# Predictions of a model fitted to DFT (not simulated directly)

ML-r2SCAN shifted to the HSE06 gap gives Ba15Na2Li3Mo2Ru3O30 (P-1) a direct absorption coefficient at 589 nm of 0.8 per μm. ML-r2SCAN+U shifted to the HSE06 gap predicts that MnSb$_4$O$_6$Cl$_2$ (P2$_1$2$_1$2$_1$) has a direct absorption coefficient at 589 nm of 0.0 per μm. ML-r2SCAN+U shifted to the HSE06 gap gives tavorite LiCrPO$_4$F a direct absorption coefficient at 589 nm of 0.0 per μm. ML-r2SCAN+rVV10 shifted to the HSE06 gap gives PuYTl$_2$Se$_4$ (P2/m) a direct absorption coefficient at 589 nm of 0.3 per μm. ML-r2SCAN shifted to the HSE06 gap gives SrAuO2F (P21/m) a direct absorption coefficient at 589 nm of 0.0 per μm. ML-r2SCAN+rVV10 shifted to the HSE06 gap gives ZnTl$_2$SiSe$_4$ (I4$_1$md) a direct absorption coefficient at 589 nm of 1.1 per μm. ML-r2SCAN+U shifted to the HSE06 gap predicts that Hf3Fe2O8 (C2/m) has a direct absorption coefficient at 589 nm of 0.0 per μm. ML-r2SCAN+U shifted to the HSE06 gap predicts that NiMgBa$_4$F$_{14}$ (P2$_1$/c) has a direct absorption coefficient at 589 nm of 0.0 per μm. ML-r2SCAN+rVV10 shifted to the HSE06 gap predicts that Al$_2$HgTe$_3$S (P1) has a direct absorption coefficient at 589 nm of 1.1 per μm. ML-r2SCAN+rVV10 shifted to the HSE06 gap predicts that Cu$_3$Fr$_3$As$_2$ (R$\bar{3}$m) has a direct absorption coefficient at 589 nm of 2.1 per μm. ML-r2SCAN+U shifted to the HSE06 gap gives Ba3CaMo2O9 (C2) a direct absorption coefficient at 589 nm of 7.2 per μm. ML-r2SCAN+rVV10 shifted to the HSE06 gap predicts that C$_{22}$H$_{30}$AlB$_{12}$O$_8$ (P$\bar{1}$) has a direct absorption coefficient at 589 nm of 0.0 per μm. ML-r2SCAN+rVV10 shifted to the HSE06 gap gives C10H8N2Se (P-1) a direct absorption coefficient at 589 nm of 0.0 per μm. ML-r2SCAN+rVV10 shifted to the HSE06 gap predicts that BiTlKRb (R3m) has a direct absorption coefficient at 589 nm of 37.4 per μm. ML-r2SCAN shifted to the HSE06 gap gives Ra$_2$Be$_4$As$_8$Ru (C2/c) a direct absorption coefficient at 589 nm of 21.8 per μm. ML-r2SCAN shifted to the HSE06 gap gives AlAg$_2$YS$_4$ (P2/m) a direct absorption coefficient at 589 nm of 0.0 per μm. ML-r2SCAN shifted to the HSE06 gap gives Sr7Pa4TiF44 (P1) a direct absorption coefficient at 589 nm of 0.0 per μm. ML-r2SCAN shifted to the HSE06 gap predicts that LuZnBePO$_4$F$_4$ (Cm) has a direct absorption coefficient at 589 nm of 0.0 per μm. ML-r2SCAN+rVV10 shifted to the HSE06 gap predicts that SnZnSbAs (Cc) has a direct absorption coefficient at 589 nm of 29.1 per μm. ML-r2SCAN shifted to the HSE06 gap gives Ba2CdO3 (C2/c) a direct absorption coefficient at 589 nm of 0.0 per μm. ML-r2SCAN+rVV10 shifted to the HSE06 gap predicts that AmNaFr$_2$Br$_6$ (Fm$\bar{3}$m) has a direct absorption coefficient at 589 nm of 0.0 per μm. ML-r2SCAN shifted to the HSE06 gap gives Zr2Sc2GaCuS8 (P4) a direct absorption coefficient at 589 nm of 8.0 per μm. ML-r2SCAN shifted to the HSE06 gap + SOC gives CaSc2SnO6 (R3) a direct absorption coefficient at 589 nm of 0.0 per μm. ML-r2SCAN shifted to the HSE06 gap gives ZrAs$_2$S$_6$ (P2$_1$) a direct absorption coefficient at 589 nm of 0.1 per μm. ML-r2SCAN+rVV10 shifted to the HSE06 gap gives NpAuCl$_6$ (P$\bar{1}$) a direct absorption coefficient at 589 nm of 0.5 per μm. ML-r2SCAN shifted to the HSE06 gap gives Ag2TiGeS4 (Pmn21) a direct absorption coefficient at 589 nm of 11.0 per μm. ML-r2SCAN+rVV10 shifted to the HSE06 gap predicts that Sn5H4CuNS (C2/c) has a direct absorption coefficient at 589 nm of 17.3 per μm. ML-r2SCAN+rVV10 shifted to the HSE06 gap gives Sb$_2$B$_4$O$_{12}$C$_2$ (P2) a direct absorption coefficient at 589 nm of 0.0 per μm. ML-r2SCAN+rVV10 shifted to the HSE06 gap gives Pu$_3$CeRb$_4$S$_8$ (R$\bar{3}$m) a direct absorption coefficient at 589 nm of 0.0 per μm. ML-r2SCAN+U shifted to the HSE06 gap gives MgMn$_2$P$_2$O$_8$ (C2/c) a direct absorption coefficient at 589 nm of 0.0 per μm. ML-r2SCAN+rVV10 shifted to the HSE06 gap predicts that C$_6$H$_{12}$CaO$_{12}$Zn (C2/c) has a direct absorption coefficient at 589 nm of 0.0 per μm. ML-r2SCAN shifted to the HSE06 gap predicts that BiCaO$_2$F (I4/m) has a direct absorption coefficient at 589 nm of 0.0 per μm.